{"formula": "Y2AuZr2", "sg": "C2/m, No. 12", "xc": "ML-DFT-r2SCAN", "imaginary dielectric function ε_2(633 nm)": 20}
{"formula": "BaPtIn4", "sg": "Cmcm, No. 63", "xc": "ML-DFT-r2SCAN", "imaginary dielectric function ε_2(633 nm)": 18}
{"formula": "CaLaY2Ga2Au2", "sg": "P-3, No. 147", "xc": "ML-DFT-r2SCAN", "imaginary dielectric function ε_2(633 nm)": 18}
{"formula": "Ba4Zn4Ga10Sn3Au", "sg": "Pm", "xc": "ML-DFT-r2SCAN", "imaginary dielectric function ε_2(633 nm)": 26}
{"formula": "Ba15Cu8Pd4S6", "sg": "P-3m1", "xc": "ML-DFT-r2SCAN", "imaginary dielectric function ε_2(633 nm)": 7}
{"formula": "YAsSe", "sg": "Pnma, No. 62", "xc": "ML-DFT-r2SCAN", "imaginary dielectric function ε_2(633 nm)": 14}
{"formula": "Sc2SnGeN", "sg": "P4/mmm, No. 123", "xc": "ML-DFT-r2SCAN", "imaginary dielectric function ε_2(633 nm)": 19}
{"formula": "Sc8Zn64IrPt3", "sg": "P312, No. 149", "xc": "ML-DFT-r2SCAN", "imaginary dielectric function ε_2(633 nm)": 25}